formula	symmetry	system	method	remark	result
KHf6O11N	P-3m1, No. 164	-	ML-DFT (r2SCAN)	-	bulk modulus B0 110 GPa
YNbAl4	F-43m, No. 216	(110) slab	ML-DFT (r2SCAN)	-	specific surface energy 1.65 J m-2
PMnGe2O6	C2/c, No. 15	-	ML-r2SCAN+U+rVV10	-	modulus of elasticity in shear 46.0 GPa
Na4Al3Ge3O12(NO2)	Cc, No. 9	(100) slab, from the bulk band edges	ML-DFT (r2SCAN)	-	ionisation energy 6.43 eV
Mg6TcO8	Fm-3m, No. 225	-	ML-DFT (r2SCAN)	-	κL (avg., isotopically pure, 300 K, r2SCAN-BTE) 12.8 W/mK
C13H12Cl2N4OSn	P-1, No. 2	-	ML-r2SCAN+rVV10	-	electron band mass 5.3 m₀
CsTlTc2O8	P2_1, No. 4	(110) slab	ML-DFT (r2SCAN)	-	specific surface energy 0.11 J m-2
ScFeSn6	I222, No. 23	-	ML-DFT (r2SCAN)	-	electrical resistivity at 300 K 78 uOhm cm
amorphous SiO2/HfO2 with a mixed-oxide dipole layer (75% V, 25% Ba)	-	-	ML-DFT (r2SCAN)	a learned potential made the glass; this method failed a lab check; the HfO2 is largely crystalline	ΔVth -0.594 V
La2(MoO4)3	Pbcn	-	ML-DFT (r2SCAN)	-	electron band mass 2.8 m₀
Mg3NiCr2Ga3	P-62m, No. 189	-	ML-DFT (r2SCAN)	-	modulus of elasticity in shear 47.1 GPa
Fr2GdAgAt3F3	Fm-3m	-	ML-r2SCAN+rVV10	-	mh 0.92 m₀